Estimated by a model fitted to DFT

C2221 Y3TaO7(100) on Immm K2PtS2(001) was studied in estimated r2SCAN+rVV10, where its work of separation equals 1.26 J/m2. Within estimated r2SCAN+rVV10, hexagonal Co(10-10) on a wurtz-kesterite Ag2ZnSiS4(010) substrate (remark: this method failed a lab check: work of separation) is found to have a work of separation of 1.57 J/m2. hexagonal NiSb(10-11) on a cubic LaMg2(100) substrate was studied in estimated r2SCAN+rVV10, where its work of separation equals 2.44 J/m2. P63/mmc Hf2S(10-12) on I-42d MgSiAs2(110) was studied in estimated r2SCAN+rVV10 (remark: this method failed a lab check: work of separation), where its work of separation equals 2.59 J/m2. tetragonal Hf3Si2(110) on a rhombohedral Ba3W2O9(01-12) substrate was studied in estimated r2SCAN+rVV10 (remark: this method failed a lab check: work of separation), where its work of separation equals 1.99 J/m2. Within estimated r2SCAN+rVV10, cubic SrCl2(111) on a cubic RbH(100) substrate is found to have a work of separation of 0.21 J/m2. Within estimated r2SCAN+rVV10, hexagonal LaCu2(10-11) on a B2 HoMg(100) substrate is found to have a work of separation of 2.14 J/m2. Within estimated r2SCAN+rVV10, P-62m TaN(10-10) on P21/c Ba2TiO4(010) (remark: this method failed a lab check: work of separation) is found to have a work of separation of 1.79 J/m2. Ccce AuSn4(001) on Im-3m V(110) was studied in estimated r2SCAN+rVV10, where its work of separation equals 3.02 J/m2. orthorhombic CrB(111) on a monoclinic Ni3Sn4(100) substrate was studied in estimated r2SCAN+rVV10, where its work of separation equals 3.2 J/m2. Within estimated r2SCAN+rVV10, a La(001) coating on zabuyelite-type Li2CO3(001) (remark: this method failed a lab check: a work of adhesion's change between two substrates) is found to have a work of separation of 0.43 J/m2. Within estimated r2SCAN+rVV10, rock-salt TbN(100) on a tetragonal Si3Ge(110) [diamond structure (100)] substrate is found to have a work of separation of 1.79 J/m2. Within estimated r2SCAN+rVV10, cubic VN(100) on a tetragonal PrOBr(001) substrate (remark: this method failed a lab check: work of separation) is found to have a work of separation of 0.46 J/m2. Within estimated r2SCAN+rVV10, hexagonal Be(0001) on a rhombohedral CaSnF6(01-12) substrate (remark: this method failed a lab check: work of separation) is found to have a work of separation of 0.63 J/m2. Within estimated r2SCAN+rVV10, hexagonal TaB2(0001) on a hexagonal CuS(0001) substrate is found to have a work of separation of 4.26 J/m2. Within estimated r2SCAN+rVV10, fcc Cu(110) on a C40 TaGe2(10-10) substrate is found to have a work of separation of 2.87 J/m2. Within estimated r2SCAN+rVV10, cubic LuMg(100) on a cementite-type Cr3C(010) substrate is found to have a work of separation of 3.84 J/m2. orthorhombic V3B4(001) on a cubic LuRh2(110) substrate was studied in estimated r2SCAN+rVV10, where its work of separation equals 4.71 J/m2. Within estimated r2SCAN+rVV10, kesterite Cu2ZnSnS4(001) on a cubic MnS(100) substrate is found to have a work of separation of 0.98 J/m2. Within estimated r2SCAN+rVV10, cubic LaRu2(111) on a hexagonal AlN(0001)B substrate (remark: this method failed a lab check: work of separation) is found to have a work of separation of 2.97 J/m2. tetragonal V3B2(201) on a cubic ScPt(110) substrate was studied in estimated r2SCAN+rVV10, where its work of separation equals 3.66 J/m2. a Mg(0001) coating on fluorite-type ThO2(110) was studied in estimated r2SCAN+rVV10 (remark: this method failed a lab check: a work of adhesion's change between two substrates), where its work of separation equals 0.82 J/m2. tetragonal WB(112) on a tetragonal InGaP2(100) [zincblende (110)] substrate was studied in estimated r2SCAN+rVV10 (remark: this method failed a lab check: work of separation), where its work of separation equals 1.74 J/m2. P-3m1 Ag2F(10-10) on Pm-3m FeNi3(110) was studied in estimated r2SCAN+rVV10, where its work of separation equals 2.3 J/m2. Within estimated r2SCAN+rVV10, WC-type ZrTe(11-20) on a hexagonal BaAg5(10-10) substrate is found to have a work of separation of 1.11 J/m2. Within estimated r2SCAN+rVV10, Fd-3m LaPt2(110) on Immm CsS(011) (remark: this method failed a lab check: work of separation) is found to have a work of separation of 0.89 J/m2. P42/nmc HfO2(100) on Cmcm CaPtO3(010) was studied in estimated r2SCAN+rVV10, where its work of separation equals 1.23 J/m2. Within estimated r2SCAN+rVV10, Fm-3m HoS(100) on Pnma Ir2Si(100) is found to have a work of separation of 2.96 J/m2. Within estimated r2SCAN+rVV10, bcc Mo(100) on a cubic TmMg(110) substrate is found to have a work of separation of 3.46 J/m2. P-3m1 BaMg2P2(0001) on Fm-3m Cs2SnCl6(111) was studied in estimated r2SCAN+rVV10, where its work of separation equals 0.52 J/m2. Within estimated r2SCAN+rVV10, orthorhombic Mo2C(010) on a cubic LaRu2(111) substrate is found to have a work of separation of 3.71 J/m2. P-31c Ti6O(10-10) on Pm-3m PdCu3(111) was studied in estimated r2SCAN+rVV10, where its work of separation equals 3.64 J/m2.